Learned estimates of DFT results (not simulated directly)

orthorhombic SrGaO2Br (Cmcm), O-on-Br antisite | ML-hybrid DFT (HSE06) (remark: further charges may be stable) | (-1/0) level relative to the valence band maximum: 2.21 eV